Estimates, from a fitted model

For each compound: ML-estimated bandgap [eV]; ML-estimated mean atomic volume [Å^3]; ML-estimated thermal conductivity [W/mK]; ML-estimated bulk modulus [gigapascals]; ML-estimated Debye θ [K]
Os₀.₈₅Ru₀.₁₅S₂ = 1.76 14.89 15 212 445
Ca0.1Bi1.9Se3 = 0.47 28.3 0.9 41.7 177
GdIn₃Se₆ = 1.06 26.1 0.76 47.5 198
ErCs2Se4Cu3 = 1.82 25.6 0.70 36.4 195
Mg₀.₁₁Ca₀.₈₉RuO₃ = 0.46 11.21 3.7 186 493
In₂K₂S₆Si = 3.26 26.4 1.1 22.4 216
Rb₀.₁K₀.₉H = 4.84 23.8 2.9 14.3 279
CsLaO₂ = 4.48 21.2 1.9 67 270